Estimates, from a fitted model

# ML-estimated band gap [electronvolts]; ML-estimated coefficient of thermal conductivity [W/m·K]
CsNa2Si: 0.9, 1.6
PdSeO: 1.1, 8
Tl13BPb3S12: 1.4, 0.37
monoclinic Cu2GeS2.8Se0.2 (space group Cc): 1.5, 1.4
Ba5Y8Zn4O21: 4.8, 2.2
Sr2ErAg2Se3F3: 2.4, 1.1
Li1.8Cu0.2CdSnS4: 2.3, 2.7
LaScS3: 2.2, 1.8
rubidium hexabromoplatinate: 1.8, 0.65
Zr0.92Hf0.08S2: 1.8, 6.2
AlSnBiBr8: 2.3, 0.41
RbAg2AsS3: 2.3, 0.31
Nb0.04V1.96O5: 2.2, 3.4
KEuS2O8: 2.9, 3.2
ZnCu1.2Ag0.8SnSe4: 1.0, 1.5
Ca0.92La0.08SnO3: 4.7, 3.7
Al4PbS7: 3.2, 1.2
Sr3Si0.5Ge0.5O: 0.76, 0.9
Mg0.37Cd0.63Se: 2.6, 3.0
CrSiAgS4: 1.6, 0.80
Ge0.2Te0.22Pb0.8Se0.78: 0.35, 0.55
Cr0.17Na0.83GaO2: 3.2, 4.3
GeBe2S4: 3.1, 7.1
Li2Nd4Ni2Ir3O15: 0.53, 2.3
tetragonal ordered Mg0.2Cd0.8Te (space group I-4): 1.8, 2.1
Bi0.46Sb1.54Se2.91S0.09: 1.0, 0.61
Bi0.74Sb1.26GdO4Cl: 2.1, 1.7
Cu3NbS3.77Se0.23: 2.5, 3.4
AgSb0.6As0.4O3: 2.4, 2.3
CuYb2Ru2MoO11: 1.0, 3.0
monoclinic Cu0.87Fe0.13O (space group C2/c): 1.8, 4.0
Y0.99Eu0.01PO4: 8.6, 10